Estimates, from a fitted model

For each compound: ML-estimated formation enthalpy [eV/atom]; ML-estimated bulk modulus B [GPa]; ML-estimated room-temperature thermal conductivity [W/(cm K)]
Pt0.728Pd0.182Te2 is -0.29, 66, 0.168
Pb1.16Pd0.84 is -0.29, 77, 0.205
TmAu4 is -0.57, 130, 0.456
Sn7C10 is 0.68, 150, 0.54
YAu3 is -0.66, 110, 0.372
Co2NiGe is -0.21, 200, 0.291
GeOsO is -0.76, 200, 0.092
Ca3TeO6 is -2.73, 130, 0.0340
CsKLiBr3 is -1.97, 15, 0.0060
Nb1.1O0.6S0.4 is -1.68, 200, 0.156
Sn3Au is -0.11, 66, 0.285
BaCs2EuI6 is -1.87, 14, 0.0057
ClF8I4P is -1.40, 13, 0.0075
Si8S3 is -0.28, 43, 0.109
Sr2OCl4 is -2.37, 32, 0.0100
Bi2ZnO4 is -1.36, 57, 0.0160